Output of a DFT surrogate for known or invented materials

compound; symmetry; theory; unscreened Drude plasma energy [eV]
YAg₂GeSi; I4mm; ML-r2SCAN meta-GGA; 4.33
Ca₃LaMgAg₃Sn₁₆; Cmcm; ML-r2SCAN meta-GGA; 3.93
Ba₂Zn₄In₃Sn₃Pt₈; P-4m2; ML-r2SCAN meta-GGA; 4.24
CaNi₄Sb₁₂; Im-3; ML-r2SCAN+rVV10; 3.67
Ag₈PdZn₂; C2/m; ML-r2SCAN meta-GGA; 7.78
Fe₆CuAu; Cmmm; ML-r2SCAN meta-GGA; 5.94
ScTi₂Mn; Immm; ML-r2SCAN meta-GGA; 3.24
Zr₄N₃As; P6₃/mmc; ML-r2SCAN meta-GGA; 3.10
In₃Ni₄Al₂; C2/m; ML-r2SCAN meta-GGA; 4.87
Co₄NiCd₅; P4/mmm; ML-r2SCAN meta-GGA; 4.24
Sr₂Pt₄GaSn₃; P-6; ML-r2SCAN meta-GGA; 4.31
La₂Rh₆Ge; P3; ML-r2SCAN meta-GGA; 2.70
LaRh₃Bi; Imma; ML-r2SCAN meta-GGA; 3.09
In₂AgZn₂; C2/m; ML-r2SCAN meta-GGA; 7.70
Mn₅V₃Ge₄Pd₄; Cmmm; ML-r2SCAN meta-GGA; 3.17
LaWIn; P4/nmm; ML-r2SCAN meta-GGA; 3.32
Ta6WRu5; Immm; ML-r2SCAN meta-GGA; 4.10
TaIrPd₂; Amm2; ML-r2SCAN meta-GGA; 2.57
TaMnIr₆; P4/mmm; ML-r2SCAN meta-GGA; 5.24
YLaP2; R-3m; ML-r2SCAN meta-GGA; 1.29
Ag₂MoRu; Fm-3m; ML-r2SCAN meta-GGA; 4.59
AlGaCo5Ge; Pnma; ML-r2SCAN meta-GGA; 3.64
Ag₂VSbSe₄; I4/mmm; ML-r2SCAN+rVV10; 2.22
La2In2Ga2GePd3; R32; ML-r2SCAN meta-GGA; 3.92